Surrogate-model predictions

We ran ML-predicted r2SCAN+rVV10 on the YZn(111) (Pm-3m)/Ni3P(101) (I-4) interface and found that its work of separation is 3.57 J/m².

When the LaNi2(100) (Fd-3m)/Pd3Sn(100) (Pm-3m) interface is calculated with ML-predicted r2SCAN+rVV10, the work of separation is 3.31 J/m².

We ran ML-predicted r2SCAN+rVV10 on the InGaAs2(001) (P-4m2) [zincblende (100)]/SrHfO3(010) (Pnma) interface and found that its work of separation is 1.39 J/m².

We ran ML-predicted r2SCAN+rVV10 on Ta(110) on In2O3(11−20) (corundum structure) (remark: this method failed a lab check: a work of adhesion's change between two substrates) and found that its work of separation is 3.81 J/m².

When the PrScO3(001) (Pnma)/InGaO3(0001) (P6_3/mmc) interface is calculated with ML-predicted r2SCAN+rVV10, the work of separation is 1.88 J/m².

We ran ML-predicted r2SCAN+rVV10 on P4/nmm PaAs2(001) on P-4m2 InGaAs2(112) [zincblende (110)] (remark: this method failed a lab check: work of separation) and found that its work of separation is 0.73 J/m².

We ran ML-predicted r2SCAN+rVV10 on the Mo2N(101) (I4_1/amd)/Fe2B(211) (I4/mcm) interface and found that its work of separation is 5.1 J/m².

We ran ML-predicted r2SCAN+rVV10 on Pnma SrZrO3(001) on Fm-3m Ba2MgWO6(110) and found that its work of separation is 1.3 J/m².

We ran ML-predicted r2SCAN+rVV10 on the Pd3Sn(110) (Pm-3m)/LaInO3(110) (Pnma) interface (remark: this method failed a lab check: work of separation) and found that its work of separation is 1.31 J/m².

We ran ML-predicted r2SCAN+rVV10 on the GeO2(100) (P4_2/mnm)/SrSnO3(010) (Pnma) interface and found that its work of separation is 1.12 J/m².

When the AlTi4N3(0001) (P6_3/mmc)/TaB2(10-11) (P6/mmm) interface is calculated with ML-predicted r2SCAN+rVV10, the work of separation is 4.71 J/m².

When Cr(110) on Si-ended La2SiO5(010) (X1 oxyorthosilicate structure) is calculated with ML-predicted r2SCAN+rVV10 (remark: this method failed a lab check: a work of adhesion's change between two substrates), the work of separation is 1.16 J/m².